Predictions of a model fitted to DFT for possibly hypothetical materials.

Within ML-hybrid DFT (HSE06), N₁₂Th₃W₄ (R3, rhombohedral) is found to have an estimated VBM–CBM gap of 2.0 eV.